Surrogate-model predictions

compound	symmetry	system	method	result
zinc-blende SiGe	F-43m	vanadium (V, which isn't a vacancy) on Ge's site next to a vacancy of Ge, an ordered alloy	surrogate DFT-HSE06	complex binding energy (positive = bound) for (vanadium_Ge–v_Ge) (q = 0) formed from vanadium_Ge (q = +1) + v_Ge (q = -1) 0.73 eV
disilicon dinitride oxide	Cmc2₁	(As_N + N_O) complex	ML-DFT-HSE06	complex binding energy (positive = bound) for (As_N–N_O) (q = -1) formed from As_N (q = 0) + N_O (q = -1) 0.03 eV
α-alumina	-	(Ca_Al + Mnᵢ) complex	estimated DFT-HSE06	complex binding energy (positive = bound) for (Ca_Al–Mnᵢ) (q = +3) formed from Ca_Al (q = 0) + Mnᵢ (q = +3) 1.73 eV
beta-silicon nitride	P6₃/m	(Ag_Si + O_N) complex	ML-estimated DFT-HSE06	complex binding energy (positive = bound) for (Ag_Si–O_N) (q = +1) formed from Ag_Si (q = 0) + O_N (q = +1) 1.25 eV
bixbyite indium oxide	Ia-3	(Si_In + Hᵢ) complex	ML-estimated DFT-HSE06	complex binding energy (positive = bound) for (Si_In–Hᵢ) (q = +2) formed from Si_In (q = +1) + Hᵢ (q = +1) 0.3 eV
diamond-cubic Ge	Fd-3m	interstitial Li next to interstitial Li	ML-DFT-HSE06	complex binding energy (positive = bound) for Fermi level at the valence band maximum -0.24 eV
zincite (zinc oxide)	-	(Kᵢ + Znᵢ) complex	estimated DFT-HSE06	complex binding energy (positive = bound) for neutral defects -0.39 eV
2H-molybdenum disulfide	-	(B_Mo + Nb_Mo) complex	estimated DFT-HSE06	complex binding energy (positive = bound) for (B_Mo–Nb_Mo) (q = -2) formed from B_Mo (q = -1) + Nb_Mo (q = -1) -0.34 eV